Fm-3m Cu (100) on F-43m InAs (110), lattice match 2 was studied in ML-r2SCAN+rVV10 with HSE06 band edges (remark: this method failed a lab check), where its barrier height ΦBn equals -0.37 eV.
Within ML-r2SCAN+rVV10 with HSE06 band edges, Fm-3m LaSe(100) on R-3c Al2O3(0001) (remark: this method failed a lab check) is found to have a barrier height ΦBn of 2.91 eV.
Fm-3m TaC (100) on I4/mmm Bi2O2Se (112) was studied in ML-r2SCAN+rVV10 with HSE06 band edges (remark: this method failed a lab check), where its barrier height ΦBn equals -0.55 eV.
Within ML-r2SCAN+rVV10 with HSE06 band edges, Pm-3m ZrIr3(100) on Pnma SrZrO3(001) (remark: this method failed a lab check) is found to have a barrier height ΦBn of 1.37 eV.
Within ML-r2SCAN+rVV10 with HSE06 band edges, Pnma PtSi (101) on F-43m ZnS (110) (remark: this method failed a lab check) is found to have a barrier height ΦBn of 1.67 eV.
Within ML-r2SCAN+rVV10 with HSE06 band edges, Pm-3m SrTl(110) on Pnma SrV2O6(001) (remark: this method failed a lab check) is found to have a barrier height ΦBn of 0.54 eV.
Cmcm SrSn (001) on P6_3/m Si3N4 (10-10) was studied in ML-r2SCAN+rVV10 with HSE06 band edges (remark: this method failed a lab check), where its barrier height ΦBn equals 3.48 eV.
Within ML-r2SCAN+rVV10 with HSE06 band edges, Cmcm Zr3AlN (001) on C2/m Al2O3 (100) (remark: this method failed a lab check) is found to have a barrier height ΦBn of 1.55 eV.